Rough figures, taken from calculations and perturbed at random.

The approximate HSE06 + spin-orbit coupling number for the ΔSBH for electrons of the Se-for-Si substitution in layer 5 of wide a-Ti₀.₅₀(Si,Ge)0.50/Si₀.₅Ge₀.₅ interface sample 3 (site 3, NN: 1 Ge + 3 Si) is about -0.82 eV.
Turning to a crystalline Zr₃ScC₄/amorphous HfO₂ gate stack, with 7 interfacial O atoms per nm² (remark: a learned potential made the glass), the approximate r2SCAN work of separation W_sep without relaxation amounts to 2.69 J/m^2.
With exchange and correlation described by approximate HSE06, the metastable triple acceptor level (2-/3-) below E_c for a complex of a Zr-on-Hf substitution and a F-on-O substitution in o-hafnium dioxide (No. 29) (remark: some electrons of F_O–Zr_Hf(-3) may be the host's own) is 1.06 eV.
Question: For Sn on C's site next to Sn on C's site in C (Fd-3m) (remark: Sn_C–Sn_C(0) may not be converged), what is the binding energy E_b for (Sn_C-Sn_C)⁰ from Sn_C⁰ + Sn_C⁰ (energy cost of separating the pair) in approximate r2SCAN? Answer: -4.6 eV.
The approximate r2SCAN result for the E(impurity at interface) − E(impurity in bulk Ge) of the Ge/Si₀.₂₅Ge₀.₇₅(001) heterojunction with an interfacial Ge or Si atom replaced by N (areal density 0.79 × 10¹⁴ cm⁻²) (remark: another sort of site lies lower; the alloy is an ordered stand-in) is about -0.13 eV.
The approximate r2SCAN data give the E_seg (relative to bulk Al₀.₂₅Ga₀.₇₅N) for Al₀.₂₅Ga₀.₇₅N on GaN(0001) with F incorporated interstitially at the interface (areal density 2.85 × 10¹⁴ cm⁻²) as about -0.1 eV.
For a system consisting of SnSe₂ monolayer supported on 1T-TaS₂, the approximate r²SCAN+rVV10 ideal work of separation (unrelaxed) is 0.61 J/m^2.
[approximate HSE06] The migration energy barrier E_m parallel to the (0 0 1) plane for Au migration by the interstitial mechanism in WS2 (P63/mmc, bulk 2H, charge +1) (remark: r2SCAN's barrier changed by -0.10 eV from the smaller supercell to the larger, so it may not be converged in the cell's size) is 0.24 eV.
Our approximate r2SCAN estimate of the donor level (+/0) above E_v for a complex of a Ti-on-In substitution and a Mg-on-In substitution in c-indium sesquioxide is 0.42 eV.
The approximate HSE06 data give the binding energy E_b for neutral pair from neutral constituents (energy cost of separating the pair) for a complex of a F-on-N substitution and a Be-on-Ga substitution in wurtzite gallium(III) nitride as about 3.0 eV.
Question: For a film of MoN(101̄0) (P6₃mc) on MgO(100) (Fm3̄m) (remark: this method failed a lab check: a barrier's change between two metals on one substrate), what is the p-type SBH in approximate r²SCAN+rVV10 with HSE06 band edges? Answer: about 4.2 eV.
